The following values are all machine-learning estimates of the named functional's results, rather than calculations or measurements. Some random noise has been added.

Turning to interstitial Ag next to interstitial C in diamond cubic Si (Fd-3m), the estimated HSE binding energy (positive if they attract) (between neutral defects) amounts to 1.30 eV.
The estimated HSE value of the binding energy of the complex (neutral pair from neutral constituents, positive if bound) for Br on Si's site next to Pd on Ge's site in zinc-blende SiGe (F-43m, an ordered alloy) is 2.3 eV.
We consider a vacancy decorated with two P on adjacent substitutional sites in diamond-cubic Ge (Fd-3m) after capturing the Mo_i defect (remark: all defects neutral), for which the estimated HSE stepwise interstitial binding energy is 3.4 eV.
We report the estimated HSE binding energy Eb for neutral pair from neutral constituents (positive if bound) for a vacancy of Ge next to interstitial Pt in zinc-blende SiGe (F-43m, an ordered alloy) as about 4.00 eV.
Checked the estimated HSE binding energy of the complex (energy cost of separating the pair) for neutral pair from neutral constituents for the vacancy-Re pair (V_Ge–Re_Ge) in zinc-blende Si₀.₅Ge₀.₅ (chemically ordered alloy) and got about -0.1 eV.
